Surrogate-model predictions

formula & method & remark & result \\
\hline
cubic rubidium iodide (100) on rhombohedral lanthanum aluminate (10-14) & ML-r2SCAN+rVV10 & - & interface separation energy 0.4 J m-2 \\
P63/mmc Sr(10-11) on Cmcm CaAg(010) & ML-r2SCAN+rVV10 & - & interface separation energy 0.9 J m-2 \\
hexagonal titanium(0001) on cubic rubidium oxide (100) & ML-r2SCAN+rVV10 & this method failed a lab check: work of separation & interface separation energy 0.5 J m-2 \\
tetragonal CuBSe2(101) on perovskite calcium stannate (001) & ML-r2SCAN+rVV10 & - & interface separation energy 1.3 J m-2 \\
CsCl-type YbIn(110) on cubic zirconia(110) & ML-r2SCAN+rVV10 & this method failed a lab check: work of separation & interface separation energy 2.4 J m-2 \\
P42/mnm RuO2(101) on Cmcm NbB(010) & ML-r2SCAN+rVV10 & - & interface separation energy 4.6 J m-2 \\
cubic lanthanum monotelluride (100) on cubic zirconium nitride (100) & ML-r2SCAN+rVV10 & - & interface separation energy 1 J m-2 \\
cubic lanthanum(111) on perovskite yttrium scandate (100) & ML-r2SCAN+rVV10 & this method failed a lab check: work of separation & interface separation energy 1.7 J m-2 \\
hexagonal zirconium(10-11) on delafossite PtCoO2(11-20) & ML-r2SCAN+rVV10 & - & interface separation energy 5 J m-2 \\
hexagonal tantalum diboride (0001) on perovskite yttrium chromite (110) & ML-r2SCAN+rVV10 & this method failed a lab check: work of separation & interface separation energy 2.6 J m-2 \\
sodium(110)/V-terminated SrVO3(001) & ML-r2SCAN+rVV10 & this method has passed no lab check, and failed one on pairs that react & work of interfacial separation per unit area 1.5 J m-2 \\
antiperovskite Ti3InN(100) on cubic barium zirconate (100) & ML-r2SCAN+rVV10 & this method failed a lab check: work of separation & interface separation energy 3.2 J m-2 \\
cubic Cu3Au(100) on rock-salt magnesium oxide (100) & ML-r2SCAN+rVV10 & this method failed a lab check: work of separation & interface separation energy 0.8 J m-2 \\
rhombohedral sodium lutetium sulfide (0001) on tetragonal copper zinc germanium selenide (101) & ML-r2SCAN+rVV10 & - & interface separation energy 0.4 J m-2 \\
rhombohedral bismuth(01-12) on tetragonal TiAlN2(001) [rock salt (100)] & ML-r2SCAN+rVV10 & - & interface separation energy 1.3 J m-2 \\
Ti(0001) on Mo-ended Mo3Si(110) (A15 structure) & ML-r2SCAN+rVV10 & this method has passed no lab check, and failed one on pairs that react & work of interfacial separation per unit area 5.2 J m-2 \\